Surrogate-model predictions

Within estimated r2SCAN+rVV10, LaRh$_2$(110) covered by Cd(0001) is found to have an ideal work of separation of 2.31 J/m2.

a Ce(111) coating on zircon-type ScPO$_4$(100) was studied in estimated r2SCAN+rVV10 (remark: this method failed a lab check: a work of adhesion's change between two substrates), where its ideal work of separation equals 1.23 J/m2.

a Sn(100) coating on shcherbinaite-type V$_2$O$_5$(001) was studied in estimated r2SCAN+rVV10 (remark: this method failed a lab check: a work of adhesion's change between two substrates), where its ideal work of separation equals 0.65 J/m2.

Within estimated r2SCAN+rVV10, Fm-3m PbS(110) on Pnma LaLuO3(001) is found to have an ideal work of separation of 1.08 J/m2.

Within estimated r2SCAN+rVV10, P-4m2 AlGaAs2(001) [zincblende (100)] on Fm-3m BaO(100) is found to have an ideal work of separation of 1.21 J/m2.

a Zr(0001) coating on lithium metasilicate-type Li$_2$SiO$_3$(100) was studied in estimated r2SCAN+rVV10 (remark: this method failed a lab check: a work of adhesion's change between two substrates), where its ideal work of separation equals 1.05 J/m2.

Within estimated r2SCAN+rVV10, Nb$_3$Sn(111) covered by FeRh(111) is found to have an ideal work of separation of 4.32 J/m2.

Pbam Ru5Si3(010) on Pm-3m NiAl(110) was studied in estimated r2SCAN+rVV10, where its ideal work of separation equals 3.59 J/m2.